Machine-learning estimates, not calculations

Compound	Case	Functional	Binding energy of the neutral pair [eV]
theta-Al2O3	interstitial Fe next to interstitial O	estimated HSE06	3.02